Surrogate-model predictions

ML-estimated r²SCAN+rVV10 gives I-4 Ni3P(110) on top of Pm-3m ScPd3(100) a work of separation (WoS) of 3.3 J m⁻².
ML-estimated r²SCAN+rVV10 predicts that Pm-3m Cu3Au(100) on Fm-3m TbTe(100) has a work of separation (WoS) of 1.8 J m⁻².
ML-estimated r²SCAN+rVV10 gives P-4m2 InGaP2(100) [zincblende (110)] on P-4m2 AlInP2(112) [zincblende (110)] a work of separation (WoS) of 2 J m⁻².
ML-estimated r²SCAN+rVV10 predicts that Im-3m Ta(110) on top of Fd-3m CoCr2O4(110) (remark: this method failed a lab check: work of separation) has a work of separation (WoS) of 3.5 J m⁻².
ML-estimated r²SCAN+rVV10 predicts that Fm-3m InTe(100) on top of Fm-3m Co2MnAl(110) has a work of separation (WoS) of 1.6 J m⁻².
ML-estimated r²SCAN+rVV10 gives Pnma NdBO3(101) on top of I-42d SiO2(001) a work of separation (WoS) of 2.2 J m⁻².
ML-estimated r²SCAN+rVV10 predicts that Pm-3m LaPd3(100) on top of Fm-3m Rh(100) has a work of separation (WoS) of 4.1 J m⁻².
ML-estimated r²SCAN+rVV10 gives Im-3m W(110) on top of P-62m Pt2Ge(11-21) a work of separation (WoS) of 4.4 J m⁻².
ML-estimated r²SCAN+rVV10 gives R-3m RbLuS2(10-11) on top of R-3m KSmS2(10-11) a work of separation (WoS) of 1.1 J m⁻².
ML-estimated r²SCAN+rVV10 gives the V(110)/TiO2(001) (anatase type) interface (remark: this method failed a lab check: a work of adhesion's change between two substrates) an interfacial cleavage energy of 3 J m⁻².
ML-estimated r²SCAN+rVV10 predicts that Im-3m K(111) on I4/mcm Ta2Ni(211) has a work of separation (WoS) of 1.1 J m⁻².
ML-estimated r²SCAN+rVV10 predicts that Fm-3m LaTe(100) on top of Fm-3m NaBr(100) (remark: this method failed a lab check: work of separation) has a work of separation (WoS) of 0.3 J m⁻².
ML-estimated r²SCAN+rVV10 gives CuPd(110) on Sr-ended SrMoO3(001) (cubic perovskite structure) (remark: this method has passed no lab check, and failed one on pairs that react) an interfacial cleavage energy of 1.5 J m⁻².
ML-estimated r²SCAN+rVV10 gives P63/mmc Cr2AlC(0001) on top of P63/mmc Ti3Al(0001) a work of separation (WoS) of 5.5 J m⁻².
ML-estimated r²SCAN+rVV10 gives Pbcn Mo2C(010) on top of Fd-3m HfMo2(110) a work of separation (WoS) of 5.2 J m⁻².
ML-estimated r²SCAN+rVV10 gives P42/mnm CoGa3(100) on top of Fm-3m Pt(100) a work of separation (WoS) of 4.4 J m⁻².
ML-estimated r²SCAN+rVV10 predicts that Pm-3m ThRh3(110) on Pm-3m SrZrO3(100) (remark: this method failed a lab check: work of separation) has a work of separation (WoS) of 2.1 J m⁻².
ML-estimated r²SCAN+rVV10 gives Fd-3m YPt2(110) on top of Fm-3m CeO2(110) (remark: this method failed a lab check: work of separation) a work of separation (WoS) of 2.4 J m⁻².
ML-estimated r²SCAN+rVV10 predicts that Fm-3m Pd(111) on top of I4/mcm Ta5Si3(110) has a work of separation (WoS) of 4.9 J m⁻².
ML-estimated r²SCAN+rVV10 predicts that Pmc21 AlGaN2(110) [wurtzite (10-10)] on top of I41/a SrAu2O4(100) has a work of separation (WoS) of 2.5 J m⁻².
ML-estimated r²SCAN+rVV10 gives Pm-3m HoRh(111) on top of P63/mmc V2AlC(0001) a work of separation (WoS) of 4.3 J m⁻².
ML-estimated r²SCAN+rVV10 gives P-3m1 PtSe2(0001) on top of C2/m TaAs2(20-1) a work of separation (WoS) of 0.6 J m⁻².
ML-estimated r²SCAN+rVV10 gives P63/mmc Mo2GaC(0001) on top of Cmcm HfTe5(021) a work of separation (WoS) of 2.3 J m⁻².
ML-estimated r²SCAN+rVV10 gives Fm-3m TaN(100) on P63/mmc PdTe(0001) a work of separation (WoS) of 1.9 J m⁻².